ML estimates for possibly hypothetical materials (not calculations):

## orthorhombic LaLuO₃(100) on a cubic GaN(110) substrate
ML-r2SCAN+rVV10 with HSE06 band edges results
valence offset (film less substrate): -1.32 eV

## cubic KMgF₃(110) on a cubic GaSb(110) substrate, coincidence cell 2
ML-r2SCAN+rVV10 with HSE06 band edges results
valence offset (film less substrate): -6.68 eV

## tetragonal MnF₂(110) on a tetragonal SnO₂(100) substrate
ML-r2SCAN+rVV10 with HSE06 band edges results
valence offset (film less substrate): 1.26 eV

## trigonal Rb₂PtC₂(112̄0) on a tetragonal CuGaSe₂(101) substrate
ML-r2SCAN+rVV10 with HSE06 band edges results
valence offset (film less substrate): 0.52 eV

## tetragonal Sr₂ZnN₂(001) on a cubic GaP(110) substrate, coincidence cell 2
ML-r2SCAN+rVV10 with HSE06 band edges results
valence offset (film less substrate): 1.27 eV

## layered LiNbO₂(0001) on a tetragonal CaHI(001) substrate
ML-r2SCAN+rVV10 with HSE06 band edges results
valence offset (film less substrate): 3.79 eV

## hexagonal Si₃N₄(112̄0) on a loellingite FeAs₂(010) substrate
ML-r2SCAN+rVV10 with HSE06 band edges results
valence offset (film less substrate): -1.46 eV

## trigonal MgCl₂(0001) on a tetragonal CuGaSe₂(110) substrate
ML-r2SCAN+rVV10 with HSE06 band edges results
valence offset (film less substrate): -3.36 eV

## Pmc21 ScAlN2(110) [wurtzite (10-10)] on R-3m NaYS2(10-14)
ML-r2SCAN+rVV10 with HSE06 band edges results
valence offset (film less substrate): 0.08 eV

## monoclinic As₂Se₃(010) on a monoclinic Bi₂Se₃O₁₀(100) substrate
ML-r2SCAN+rVV10 with HSE06 band edges results
valence offset (film less substrate): 2.88 eV

## rhombohedral Sr₃P₂O₈(0001) on a cubic Mg₂Sn(111) substrate
ML-r2SCAN+rVV10 with HSE06 band edges results
valence offset (film less substrate): -4.93 eV

## cubic KBr(110) on a tetragonal AlInAs₂(001) [zincblende (100)] substrate
ML-r2SCAN+rVV10 with HSE06 band edges results
valence offset (film less substrate): -2.79 eV